# Surrogate-model predictions (not calculations)

[ML-r2SCAN+rVV10 shifted to the HSE06 gap] CoSbS4 (space group C2/m): refractive index at long wavelengths = 3.2
[ML-r2SCAN] cubic U4Tc7Si6 (space group Im-3m, cubic): Debye temperature of the mean phonon frequency = 390 K
[ML-r2SCAN] tetragonal Lu4Mo3W3O24 (space group P-421m, tetragonal): magnetic moment = 0.00 μB/atom
[ML-r2SCAN] monoclinic Zn2GeSb (space group P21/c, monoclinic): permittivity at 633 nm (ε2) = 24
[ML-r2SCAN] ZrScInC2 (space group R-3): elastic constant (C12) = 64 GPa
[ML-r2SCAN+rVV10] ThZn15Te12S5 (space group R3m): isochoric specific heat at 298 K = 0.27 J/(g K)
[ML-r2SCAN] orthorhombic Ca3NiPt2 (space group Cmmm, orthorhombic): Young's modulus = 73 GPa
[ML-r2SCAN shifted to the HSE06 gap] Ra2HfO4 (space group I4/mmm): refractive index at 589 nm = 2.0
[ML-r2SCAN] orthorhombic Ti3In3Ga4CoPt2 (space group Pmm2, orthorhombic): rms Fermi velocity = 3.2 ×10⁵ m/s
[ML-r2SCAN] rhombohedral BaAgSn4PdRh (space group R-3m, rhombohedral): reflectance (450 nm) = 51 %
[ML-r2SCAN+rVV10 and r2SCAN] orthorhombic CsSCN (caesium thiocyanate) (space group Pnma, orthorhombic): electron polaron binding = 99 meV
[ML-r2SCAN] Y2Mo3O12 (space group C2/c), at 300 K: median lifetime (heat carriers) = 2.4 ps
[ML-PBEsol] tetragonal Ti16Ga7B8Cl (space group P4mm, tetragonal): Young's modulus = 243 GPa
[ML-r2SCAN] Zr2RuSb2 (space group Immm): density = 8.1 g/cm³
[ML-r2SCAN] KSr3Ti2Sb2O12 (space group P4/mmm): Young's modulus = 278 GPa
[ML-r2SCAN+rVV10] orthorhombic CuGeIrS4 (space group Imma, orthorhombic): hydrostatic bulk modulus = 108 GPa